Output of a DFT surrogate for real and hypothetical materials (not simulated directly)

| compound | space group | method | cohesive energy per atom [eV/atom] |
|---|---|---|---|
| Sc4Ni15P | No. 123 | ML-DFT-r2SCAN | 4.85 |
| Zr2Sn3Zn4 | No. 69 | ML-DFT-r2SCAN | 3.15 |
| CaCo5O8 | No. 216 | ML-DFT-r2SCAN | 5.06 |
| Mg2Pt9In | P4/mmm | ML-DFT-r2SCAN | 5.32 |